Machine-learning estimates for possibly hypothetical materials (not simulated directly):

Zn4InCa2Ge3 (space group P-4m2) by ML-r2SCAN -> R(450 nm) 56 %
Pd2SnIn2Zn2Cs (space group Pmmn) by ML-r2SCAN -> R(450 nm) 55 %
Rh6NiZnCa4 (space group P422) by ML-r2SCAN -> R(450 nm) 54 %
GaBiSe2 (space group R-3m) by ML-r2SCAN+rVV10 -> R(450 nm) 62 %
HfThInGa2Ru3 (space group I4/mmm) by ML-r2SCAN -> R(450 nm) 49 %
Nb8Mg (space group I4/mmm) by ML-r2SCAN -> R(450 nm) 55 %
Ga4Au3PdY2 (space group P-4m2) by ML-r2SCAN -> R(450 nm) 44 %
AlAu6Pd2 (space group C2/m) by ML-r2SCAN -> R(450 nm) 50 %
Al2CoGa3 (space group P63/mmc) by ML-r2SCAN -> R(450 nm) 63 %
In4AsPd2 (space group P-62m) by ML-r2SCAN+rVV10 -> R(450 nm) 60 %
In4RhTiSi (space group P4/mmm) by ML-r2SCAN -> R(450 nm) 52 %
V6GaAs (space group Pm-3) by ML-r2SCAN -> R(450 nm) 58 %